According to ML-r2SCAN+rVV10, a N2 Zn1 Zr2(10-1) slab (C2/m, monoclinic) has an E_vac − EF of 3.21 eV. At the ML-r2SCAN+U level, Mg3 Mn3 O16 V4 (P1, triclinic) shows an average electron effective mass of 10.5 m₀. At the ML-r2SCAN+rVV10 level, Sn4SbAs2 (I-42m) shows a plasma frequency of 3.55 eV. According to ML-HSE06 on a learned potential's paths, Sr migration by the vacancy mechanism in Sr3W2Se9 (C2/c) (charge: 2, path: the easiest) has an activation barrier for hopping of 0.84 eV. At the ML-DD-r2SCANH with spin-orbit coupling level, As3 La1 Zn3 (Pnma, orthorhombic) shows a predicted band-gap energy of 0.61 eV. At the ML-r2SCAN level, the Ge–O antisite pair in Ge1 O2 (C2/c, monoclinic) (charge: 0) shows a ΔE for site exchange of a nearby atom pair of 8.47 eV. According to ML-r2SCAN, Nb2InSi2 (P-6m2) has a modulus of rigidity of 58 GPa. At the ML-HSE06 level, CoRhO4 (I41md) shows a predicted band-gap energy of 0.00 eV. According to ML-DD-RSH-CAM, Sn_In in Al1 In3 Sb4 (P-43m, cubic) (remark: further charges may be stable) has a transition level ε(+/0) measured from the VBM of 0.94 eV. At the ML-HSE06 level, Ni1 O6 Sr1 Te1 (P312, trigonal) shows an ε∞ of 4.32. At the ML-r2SCAN level, Lu1 Nd3 O6 (P6_3/m, hexagonal) shows a formation energy from the elements of -3.69 eV/atom. According to ML-r2SCAN, As1 Bi8 O32 Sb7 (P-1, triclinic) has an ε∞ of 4.97. At the ML-r2SCAN level, Ba2CuRhAu6 (R-3m) shows a formation energy from the elements of -0.45 eV/atom. At the ML-r2SCAN level, CuHgF5 (C2/m) shows an electronic contribution to the dielectric constant from r2SCAN of 4.34. At the ML-r2SCAN level, Hg2 Ta4 Zn3 (R-3m, rhombohedral) shows a bulk modulus B0 of 142 GPa. According to ML-r2SCAN, an Er1 Na1 O8 Se2(112) slab (I-4, tetragonal) has a specific surface energy of 0.64 J/m^2.